Machine-learning estimates for materials that may not exist.

Calculations on C$_{10}$H$_{12}$SnBr$_3$N$_2$O$_2$ (P$\bar{1}$) with ML-r2SCAN+rVV10 yield a bulk modulus of 13.3 GPa. With ML-r²SCAN, we obtain for S$_5$Ru$_4$Ir (Ima2) a formation energy of -0.44 eV/atom. Calculations on LaTiNbO$_6$ (P2$_1$2$_1$2$_1$) with ML-HSE06, on the structure from r2SCAN yield an electronic permittivity of 4.70. Calculations on P on Ge's site in La3CuGeS7 (P63) (in the growth that favours it most) with ML-r2SCAN with HSE06 band edges (remark: further charges may be stable) yield a formation energy with Fermi level in mid gap of 0.02 eV. With ML-r²SCAN, we obtain for a neutral Pd vacancy in Sr4PdSn3 (P4/mmm) (Pd-rich) a formation energy of 0.90 eV. Calculations on the interface between Os(0001) and NaF(110) with ML-r2SCAN+rVV10 with HSE06 band edges yield an electron barrier of 3.76 eV. Calculations on a (010)-oriented surface of BaVO$_2$(AsO$_4$) (P2$_1$/c) (from the bulk band edges) with ML-r²SCAN yield an ionization potential of 7.12 eV. Calculations on Li at the Sr position in SrBi$_6$O$_4$(PO$_4$)$_4$ (P$\bar{1}$) with ML-r2SCAN with HSE06 band edges (remark: further charges may be stable) yield a transition level above valence band (0/-1) of 0.90 eV. With ML-r2SCAN+rVV10, we obtain for a neutral vacancy on the Se sublattice in GeSe$_2$ (P6$_3$mc) (Se-rich growth conditions) a formation energy of 0.87 eV. Calculations on CaMgFe$_4$As$_2$P$_2$ (P$\bar{4}$m2) with ML-PBEsol with spin–orbit coupling yield a resistivity at 300 K of 88 μΩ cm. Calculations on orthorhombic ZnGeN$_2$(010)/tetragonal SnO$_2$(101), lattice match 2 with ML-r2SCAN+rVV10 with HSE06 band edges yield a valence offset (film less substrate) of 1.09 eV. With ML-r2SCAN+U, we obtain for ScTa3O9 (C2/c) an electron effective mass of 1.50 m_e.